Estimates, from a fitted model

For each compound: ML-estimated bandgap [eV]; ML-estimated Vickers hardness [GPa]
Ba0.02Sr2.98Bi1.06N0.97S0.05: 0.89 2.86
Mn0.76Cu0.24Co2O4: 1.28 9.1
RbH2Br3O9: 5.15 1.55
Al1.3Ga2.7Bi2O9: 2.92 7.6
InSeCl: 2.71 0.97
Ti0.4SnGe0.6Se3: 0.98 1.58
Ta2Ho2CaN6: 1.66 13.9
K2CdGe2Se6: 2.19 1.50